Estimates for ideal, clean interfaces

- film of trigonal Hf₂N₂S(0001) on zinc-blende AlSb(110): ML-r2SCAN+rVV10 ideal work of separation 0.62 J/m^2